Properties predicted by machine learning for known or invented materials:

ML-DFT-r2SCAN run on Ti3BeB4C [P-6m2] finished: bulk resistivity at room temperature = 10 μΩ-cm